Neural-network predictions for real and hypothetical materials (not calculations):

ML-PBEsol predicts that monoclinic Ni3ZrP2 (No. 12) has a resistivity ρ at 300 K of 64 μΩ cm.
ML-r2SCAN gives the (0001) surface of hexagonal Ga2BAs3O12 (No. 176) an ionisation energy of 7.40 eV.
ML-r2SCAN predicts that a crystalline Ti3TaC4/amorphous Al2O3 gate stack (remark: a learned potential made the glass; this method failed a lab check) has an EWF of 4.28 eV.
ML-r2SCAN gives tetragonal ZnAuIrZr (No. 119) a predicted energy gap of 0.00 eV.
an ML model of a learned potential predicts that amorphous Al oxynitride with 28% N has a density of 2.98 g/cm3.
ML-r2SCAN with HSE06 band edges predicts that Si on B's site in RbNa2BO3 (Pmmn) (in the growth that favours it most) (remark: further charges may be stable) has a ΔHf (EF = E_VBM + Eg/2) of 1.77 eV.
ML-r2SCAN+U gives ScLaF5 (Pnma) an enthalpy of formation of -3.92 eV per atom.
ML-r2SCAN+rVV10 gives triclinic RuMoS2Cl4O2 (No. 2) (remark: without LO-TO splitting) a highest optical phonon frequency at Γ of 1055 cm^-1.
ML-r2SCAN with HSE06's shift predicts that amorphous Zr0.6Hf0.4O2 (remark: a learned potential made the glass; this method failed a lab check) has a predicted Tauc band gap of 5.15 eV.
ML-r2SCAN with HSE06 band edges predicts that Cr(Zn) in trigonal Zn2Sr2O2SeS (No. 156) (under the most favorable growth conditions for the defect) (remark: further charges may be stable) has a ΔHf (EF = E_VBM + Eg/2) of 1.80 eV.
ML-r2SCAN+rVV10 with HSE06 band edges predicts that trigonal MgI2(0001) on a monoclinic Bi2In4S9(101) substrate, fit 2 has a valence band offset Ev(MgI2) − Ev(Bi2In4S9) of -1.05 eV.
ML-r2SCAN predicts that crystalline AlIr on amorphous HfO2 with 4.5 O/nm² between them (remark: a learned potential made the glass; this method failed a lab check) has an EWF of 4.48 eV.
ML-r2SCAN predicts that cubic Zr2Ni6La3 (No. 229) has a resistivity ρ at 300 K of 130 μΩ cm.
ML-r2SCAN predicts that tetragonal MgPt4La2Sb3 (No. 115) has a predicted energy gap of 0.00 eV.
ML-r2SCAN+rVV10 gives β-TeO3(10-11) covered by bct In(110) (remark: this method failed a lab check) a work per unit area to separate the interface into two free surfaces of 3.14 J/m^2.
an ML model of the study of a defect (r2SCAN, against HSE06's band edges, with one trapped carrier's self-interaction removed) predicts that Al on Li's site in LiAsTeO6 (P42nm) (remark: further charges may be stable) has a ΔEf of the defect at midgap under optimal growth conditions for its formation of 0.15 eV.